# A fitted model's guesses for known or invented materials

compound  symmetry  system  method  E_form [eV]
Ca5Pd2In4  #55  neutral calcium monovacancy, Ca-rich  ML-r²SCAN  1.8
Ti2BiSe  #166  neutral selenium monovacancy, Se-rich  ML-r²SCAN  3.9
TlTe4  #15  neutral tellurium monovacancy, Te-rich  ML-r2SCAN+rVV10  0.4
V3As2O8  Cmce  neutral O vacancy, O-rich  ML-r²SCAN  3.6
Pt4Ga3Si  #146  neutral platinum monovacancy, Pt-rich  ML-r²SCAN  1.0
Sc2AlCrSe4  P-3m1  neutral Se vacancy, Se-rich  ML-HSE  3.4
Sr2IrRh4  #142  neutral iridium monovacancy, Ir-rich  ML-r²SCAN  1.4
TlNdTe2  #166  neutral tellurium monovacancy, Te-rich  ML-r2SCAN+rVV10  3.8
TlEuSe2  #166  neutral europium monovacancy, Eu-rich  ML-r2SCAN+rVV10  6.6
Ag2AlSnTe4  #82  neutral tellurium monovacancy, Te-rich  ML-r2SCAN+rVV10  1.6
FrLuCdSe3  #63  neutral selenium monovacancy, Se-rich  ML-r2SCAN+rVV10  2.7
Y7Ta3O18  #1  neutral oxygen monovacancy, O-rich  ML-r²SCAN  6.3
BaBiS  #157  neutral sulfur monovacancy, S-rich  ML-r2SCAN+rVV10  3.1
Ga2CrO6  #15  neutral oxygen monovacancy, O-rich  ML-r²SCAN  2.3
LaZrNa6  #160  neutral lanthanum monovacancy, La-rich  ML-r²SCAN  1.1
Fe5Sb2Te2  #84  neutral iron monovacancy, Fe-rich  ML-r²SCAN  0.2
ZnGeO3  C2/c  neutral Zn vacancy, Zn-rich  ML-r²SCAN  6.7
CaNiAl2  I4/mmm  neutral Ca vacancy, Ca-rich  ML-r²SCAN  1.8
HfSn2  Cmmm  neutral Sn vacancy, Sn-rich  ML-r²SCAN  0.9
Ag2HgGeSe3S  Cm  neutral Ag vacancy, Ag-rich  ML-r2SCAN+rVV10  0.4
GdCOB (Ca4GdO(BO3)3)  #8  neutral boron monovacancy, B-rich  ML-r²SCAN  9.5
gallium tantalate (GaTaO4)  #60  neutral gallium monovacancy, Ga-rich  ML-r²SCAN  9.5
CuRhF6  P-1  neutral Cu vacancy, Cu-rich  ML-r²SCAN  4.6
Cu2MgSnTe4  #121  neutral magnesium monovacancy, Mg-rich  ML-r2SCAN+rVV10  2.3